Output of a DFT surrogate for real and hypothetical materials (not first-principles results).

ML-r²SCAN+rVV10 with HSE06 band edges gives P212121 Rb2S5(001) on P4/nmm LaSF(001) a valence offset (film less substrate) of 0.9 eV.
ML-r²SCAN+rVV10 predicts that SrHo5ScBi4 (I4/mmm) has an energy of formation of -0.8 eV per atom.
ML-r²SCAN gives the Ruddlesden–Popper O7Sr3Zr2 (510) surface (Cmc2_1, No. 36) an ionization potential of 4.7 eV.
an ML model of a learned potential predicts that a-GeAsTeSe (atomic ratio Ge:As:Te:Se = 15:12:23:50) has a density of 4.5 g/cm³.
ML-HSE06 + spin-orbit coupling gives Al0.375Ga0.625As0.5625Sb0.4375/AlAs on InP(001) (remark: this method failed a lab check) an electron barrier from the first layer into the second of -0.2 eV.
ML-r²SCAN gives Ru3Te8 (I-42d, No. 122) a shear modulus of 48 GPa.
ML-HSE06 with spin-orbit coupling where it matters gives AsGaS4SeY2Zn (C2/c, No. 15) (carriers: electrons) a mean electron mass of 0.4 electron masses.
ML-r²SCAN+rVV10 predicts that amorphous Ge49Zn38Ga7B6 oxide (remark: a learned potential made the glass) has a density of 4.7 g/cm³.